Estimates, from a fitted model

For each compound: ML-estimated forbidden gap [eV]; ML-estimated formation energy [eV atom⁻¹]; ML-estimated highest Γ-point phonon frequency [cm⁻¹]; ML-estimated relative permittivity; ML-estimated volume modulus [GPa]
Sm₂SrNa₄O₆, 4.60 -2.71 566 14.1 76
MgRb₂Ge₃S₈, 3.07 -0.95 473 8.2 23.0
Bi₂BaO₄, 3.00 -1.80 641 22.9 26.2
ErGeAgSe₃, 1.49 -0.95 241 15.4 48.3
GaAl(BiO3)2, 3.15 -2.00 797 38.3 100
RbYb₀.₈₅Ga₀.₁₅S₂, 2.51 -1.87 337 10.1 42.9
Cu4As7S16, 1.58 -0.21 417 10.7 20.8
EuNaAsS₃ (space group P2₁/c), 1.84 -1.29 370 11.8 32.0
Tm₂Na₃CsSe₅, 2.48 -1.71 219 10.9 32.9
IrAg₂SrSe₄, 0.92 -0.69 221 14.7 53
TmP₃ZnGe, 1.19 -0.67 384 16.4 74
Al₀.₉₂Ga₀.₀₈InSe₃ (space group Cc), 2.38 -0.89 404 10.3 34.6
NdAgS2, 2.15 -1.54 275 18.9 66
YNdS₃, 2.30 -2.37 337 19.0 79
Cu1.222Ga5.187Se7.5151S0.0759, 1.82 -0.70 296 10.5 53
AsIrO₃, 2.01 -1.06 759 9.7 109
KSn0.85Si0.15S2 (space group R-3m), 2.21 -0.96 460 13.5 24.0
AgInSnS₄, 1.57 -0.56 352 14.7 62
ZrLiRbCl₆, 4.65 -2.19 363 8.0 15.2
AgCdInSe3, 1.51 -0.55 225 10.3 47.2
LaSr₂SbO₆, 4.04 -2.96 700 17.8 127
Ba₂SiS₀.₅₄Te₃.₄₆, 1.73 -1.33 444 11.7 26.3
Ag2ZnTe2, 1.04 -0.28 177 15.6 46.1
Nb₇GdSm₃B₃O₂₈, 4.32 -3.17 1141 20.3 164